Surrogate-model predictions

Task: estimate the estimated r2SCAN+rVV10 result for a film of P4/mmm CuAu(101) on I-42m Cu2CdSnS4(001) (remark: this method failed a lab check: work of separation).
Answer: ideal work of separation 0.95 J m⁻²

Task: estimate the estimated r2SCAN+rVV10 result for R-3m RbTbS2(10-14) on Pca21 ZrO2(210).
Answer: ideal work of separation 1.12 J m⁻²

Q: What does estimated r2SCAN+rVV10 give for a film of C2/m NbTe2(10-1) on P21/c MoO2(10-1)?
A: The ideal work of separation is 0.37 J m⁻².

Q: What does estimated r2SCAN+rVV10 give for a film of Pnma PtSi(101) on I-42d AgInS2(101) (remark: this method failed a lab check: work of separation)?
A: The ideal work of separation is 1.21 J m⁻².

Q: What does estimated r2SCAN+rVV10 give for a film of C2/m Ni3Sn4(100) on I-42d MgGeP2(110) (remark: this method failed a lab check: work of separation)?
A: The ideal work of separation is 2.04 J m⁻².

Q: What does estimated r2SCAN+rVV10 give for Pnma ZrPtGe(101) on P4/mmm SrNb4O6(001)?
A: The ideal work of separation is 1.54 J m⁻².

Task: estimate the estimated r2SCAN+rVV10 result for a film of R-3m Sr3V2O8(0001) on Pnma Sr2Sn(100).
Answer: ideal work of separation 1.24 J m⁻²

Task: estimate the estimated r2SCAN+rVV10 result for a film of Pm-3n V3Si(110) on Fm-3m LaSb(100).
Answer: ideal work of separation 2.28 J m⁻²

Task: estimate the estimated r2SCAN+rVV10 result for P42/mnm V8N(100) on Pnnm RuAs2(101) (remark: this method failed a lab check: work of separation).
Answer: ideal work of separation 4.33 J m⁻²

Task: estimate the estimated r2SCAN+rVV10 result for Cu(001) on S-ended Ti2SC(0001) (211 MAX structure) (remark: this method has passed no lab check, and failed one on pairs that react).
Answer: ideal work of separation 2.07 J m⁻²

Q: What does estimated r2SCAN+rVV10 give for a film of P63/mcm Sc5Ge3(10-10) on Pnma ZrPtGe(100)?
A: The ideal work of separation is 3.11 J m⁻².

Task: estimate the estimated r2SCAN+rVV10 result for a film of I41md NbP(001) on P-3m1 La2O2S(0001) (remark: this method failed a lab check: work of separation).
Answer: ideal work of separation 2.08 J m⁻²

Q: What does estimated r2SCAN+rVV10 give for P6/mmm HfB2(11-20) on P63/mmc C(0001)?
A: The ideal work of separation is 0.65 J m⁻².

Task: estimate the estimated r2SCAN+rVV10 result for a film of C2/m Ni3Sn4(100) on Fm-3m ZrB12(100).
Answer: ideal work of separation 3.12 J m⁻²

Task: estimate the estimated r2SCAN+rVV10 result for a film of R-3m KLaO2(10-14) on Pnma YCuS2(101).
Answer: ideal work of separation 0.86 J m⁻²

Task: estimate the estimated r2SCAN+rVV10 result for a film of P63/mmc Os(0001) on P3121 GaPO4(0001) (remark: this method failed a lab check: work of separation).
Answer: ideal work of separation 2.34 J m⁻²

Task: estimate the estimated r2SCAN+rVV10 result for a film of Fm-3m NiSi2(111) on P63/mmc AuSn(0001).
Answer: ideal work of separation 2.2 J m⁻²

Task: estimate the estimated r2SCAN+rVV10 result for a film of Im-3m Cr(100) on P3121 BaZnO2(10-10) (remark: this method failed a lab check: work of separation).
Answer: ideal work of separation 2.28 J m⁻²

Task: estimate the estimated r2SCAN+rVV10 result for Fd-3m TiW(100) [bcc (100)] on Pm-3m FeNi3(110).
Answer: ideal work of separation 4.74 J m⁻²

Task: estimate the estimated r2SCAN+rVV10 result for Ni(001) in contact with Zr-terminated ZrB2(0001) (aluminium diboride type) (remark: this method has passed no lab check, and failed one on pairs that react).
Answer: ideal work of separation 5.08 J m⁻²

Q: What does estimated r2SCAN+rVV10 give for a film of P63/mmc InSe(0001) on Fm-3m RaF2(111)?
A: The ideal work of separation is 0.8 J m⁻².

Q: What does estimated r2SCAN+rVV10 give for a film of Pmmn RuB2(001) on Pnma BaCl2(100) (remark: this method failed a lab check: work of separation)?
A: The ideal work of separation is 0.89 J m⁻².

Task: estimate the estimated r2SCAN+rVV10 result for Pm-3m ScPt3(110) on P63/mmc Zr(0001).
Answer: ideal work of separation 5.62 J m⁻²

Q: What does estimated r2SCAN+rVV10 give for a film of P42/mnm FeGa3(101) on C2/m BaBiO3(111)?
A: The ideal work of separation is 2.56 J m⁻².

Q: What does estimated r2SCAN+rVV10 give for a film of Immm V3B4(001) on Imma BaAg2(112)?
A: The ideal work of separation is 2.11 J m⁻².

Q: What does estimated r2SCAN+rVV10 give for a film of R-3 CaPtF6(11-20) on P63/m Si3N4(10-10)?
A: The ideal work of separation is 2.19 J m⁻².

Q: What does estimated r2SCAN+rVV10 give for Ni(001) in contact with La2SiO5(−101) (X1 oxyorthosilicate type) (remark: this method failed a lab check: a work of adhesion's change between two substrates)?
A: The ideal work of separation is 1.46 J m⁻².

Task: estimate the estimated r2SCAN+rVV10 result for a film of Pm-3m RuAl(100) on F-43m NbRuSb(110) (remark: this method failed a lab check: work of separation).
Answer: ideal work of separation 4.38 J m⁻²

Q: What does estimated r2SCAN+rVV10 give for V(110) in contact with TiAl-terminated Ti3AlN(111) (antiperovskite type) (remark: this method has passed no lab check, and failed one on pairs that react)?
A: The ideal work of separation is 4.95 J m⁻².

Task: estimate the estimated r2SCAN+rVV10 result for a film of Pnma Ir2Si(010) on F-43m BeSe(100) (remark: this method failed a lab check: work of separation).
Answer: ideal work of separation 1.54 J m⁻²

Task: estimate the estimated r2SCAN+rVV10 result for a film of Fm-3m NiSi2(110) on P21/c MoO2(010).
Answer: ideal work of separation 1.65 J m⁻²

Task: estimate the estimated r2SCAN+rVV10 result for a film of Cmcm Sr2Ta2O7(010) on Pm-3m BaSnO3(100).
Answer: ideal work of separation 1.23 J m⁻²